# Approximate values from a learned model for real and hypothetical materials

ML-r2SCAN meta-GGA run on rhombohedral Ti3ScC3N [R3m, rhombohedral] finished: K0 = 242 GPa
ML-r2SCAN, from the Fermi surface run on Pd2ZnBi [P21/c] finished: average plasma frequency ωp = 3.99 eV